ML-r²SCAN predicts that Tl3Sr2PaS6 [C2/m] has a transverse sound velocity of 1.82 km/s.

ML-r²SCAN gives Sr2TbSbO6 [P21/c] a transverse sound velocity of 3.45 km/s.

ML-r²SCAN gives NbNi2Pt [I-4m2] a transverse sound velocity of 2.78 km/s.

ML-r²SCAN+rVV10 gives (NH4)4HgCl6 [P4/mnc] a transverse sound velocity of 1.93 km/s.

ML-r²SCAN predicts that NaNbF6 [Ima2] has a transverse sound velocity of 1.78 km/s.

ML-r²SCAN gives TlBrF [R3] a transverse sound velocity of 1.058 km/s.

ML-r²SCAN gives Bi2Sn3PtO8 [P-1] a transverse sound velocity of 1.91 km/s.

ML-r²SCAN gives ZrCo2Al10 [Cmcm] a transverse sound velocity of 4.27 km/s.

ML-r²SCAN predicts that Ag2GeSiTe4 [Pmn21] has a transverse sound velocity of 1.53 km/s.

ML-r²SCAN+U gives Fe3SnV2(CrO4)6 [P1] a transverse sound velocity of 3.85 km/s.

ML-r²SCAN predicts that Y3IrPt2Ge3 [P-62m] has a transverse sound velocity of 2.50 km/s.

ML-r²SCAN+rVV10 predicts that Sr4MgS5 [R-3m] has a transverse sound velocity of 3.21 km/s.

ML-r²SCAN+rVV10 predicts that TlIn4Al5F30 [P-1] has a transverse sound velocity of 2.87 km/s.

ML-r²SCAN gives Hf2Zr10Zn17Cu6Sn6 [R-3m] a transverse sound velocity of 2.78 km/s.

ML-r²SCAN+U gives SrAl2NiO5 [Immm] a transverse sound velocity of 4.29 km/s.

ML-r²SCAN gives BaGe(AsO4)2 [C2/m] a transverse sound velocity of 3.09 km/s.